Output of a DFT surrogate.

crystal  symmetry  functional  formation energy [eV per atom]
ScTaNbC3  R3m  ML-DFT-r2SCAN  -0.7